Estimates for ideal, clean interfaces

Calculations on a film of InGaO₃(0001) (P6₃/mmc) on BaTiO₃(11-20) (R3m) with estimated r2SCAN+rVV10 yield a work of separation per unit area of 1.44 J/m2. With estimated r2SCAN+rVV10, we obtain for Cmcm CaTi2O4(001) on Cmcm NiB(010) a work of separation per unit area of 1.89 J/m2. With estimated r2SCAN+rVV10, we obtain for a film of CoSn₂(101) (I4/mcm) on YNi₂(100) (Fd-3m) a work of separation per unit area of 2.58 J/m2. With estimated r2SCAN+rVV10, we obtain for a film of Ac(110) (Fm-3m) on Mo(110) (Im-3m) a work of separation per unit area of 2.51 J/m2. With estimated r2SCAN+rVV10, we obtain for the orthorhombic perovskite-structured NaTaO₃(001)/Pd(001) interface (remark: this method failed a lab check: a work of adhesion's change between two substrates) an interface separation energy of 1.1 J/m2. With estimated r2SCAN+rVV10, we obtain for a film of Nb₅N₆(0001) (P6₃/mcm) on TiIr₃(111) (Pm-3m) a work of separation per unit area of 2.98 J/m2. Calculations on C2/m CuNbO3(110) on Fm-3m SnTe(110) with estimated r2SCAN+rVV10 yield a work of separation per unit area of 0.57 J/m2. Calculations on a film of FePt(101) (P4/mmm) on TiSe₂(0001) (P-3m1) with estimated r2SCAN+rVV10 yield a work of separation per unit area of 1.09 J/m2. Calculations on a film of Ta₃Al₂C(100) (P4₁32) on Ni₃C(10-14) (R-3c) with estimated r2SCAN+rVV10 yield a work of separation per unit area of 5.09 J/m2. With estimated r2SCAN+rVV10, we obtain for a film of Sb₂Te₃(0001) (R-3m) on BaGeO₃(001) (P2₁2₁2₁) a work of separation per unit area of 0.28 J/m2. With estimated r2SCAN+rVV10, we obtain for the Si₃N₄(10−10) (β-silicon nitride type)/Ni(001) interface (remark: this method failed its lab check) an interface separation energy of 3.02 J/m2. With estimated r2SCAN+rVV10, we obtain for a film of ZrTe₃(001) (P2₁/m) on RbAu(110) (Pm-3m) (remark: this method failed a lab check: work of separation) a work of separation per unit area of 0.57 J/m2. With estimated r2SCAN+rVV10, we obtain for a film of ThIr₅(11-21) (P6/mmm) on Ag(100) (Fm-3m) a work of separation per unit area of 2.77 J/m2. Calculations on a film of TbTe(100) (Fm-3m) on CdS(100) (F-43m) with estimated r2SCAN+rVV10 (remark: this method failed a lab check: work of separation) yield a work of separation per unit area of 1.13 J/m2. Calculations on Pn-3m Ag2O(110) on Fm-3m BaS(100) with estimated r2SCAN+rVV10 yield a work of separation per unit area of 1.22 J/m2. Calculations on a film of Ca₂SnO₄(010) (Pbam) on AuI(001) (P4₂/ncm) with estimated r2SCAN+rVV10 yield a work of separation per unit area of 0.38 J/m2. Calculations on a film of TaS₂(0001) (P6₃/mmc) on Ti₂O₃(01-12) (R-3c) with estimated r2SCAN+rVV10 yield a work of separation per unit area of 1.37 J/m2. With estimated r2SCAN+rVV10, we obtain for a film of Ag₃PS₄(100) (Pmn2₁) on OsSb₂(101) (Pnnm) a work of separation per unit area of 1.28 J/m2. With estimated r2SCAN+rVV10, we obtain for a film of Mg(0001) (P6₃/mmc) on Pt(100) (Fm-3m) a work of separation per unit area of 4.49 J/m2. Calculations on a film of Nb₅Si₃(101) (I4/mcm) on CuAl₂(211) (I4/mcm) with estimated r2SCAN+rVV10 yield a work of separation per unit area of 3.34 J/m2. Calculations on a film of Mo₂C(101) (Pbcn) on Rb₂ZnCl₄(001) (Pnma) with estimated r2SCAN+rVV10 (remark: this method failed a lab check: work of separation) yield a work of separation per unit area of 0.76 J/m2. Calculations on the Ta-ended aluminium diboride-structured TaB₂(0001)/Ce(001) interface with estimated r2SCAN+rVV10 (remark: this method has passed no lab check, and failed one on pairs that react) yield an interface separation energy of 3.52 J/m2. Calculations on a film of MgSiAs₂(001) (I-42d) on Te(10-10) (P3₁21) with estimated r2SCAN+rVV10 yield a work of separation per unit area of 0.87 J/m2. With estimated r2SCAN+rVV10, we obtain for a film of NbIr₃(100) (Pm-3m) on TlSbTe₂(0001) (R-3m) (remark: this method failed a lab check: work of separation) a work of separation per unit area of 1.64 J/m2.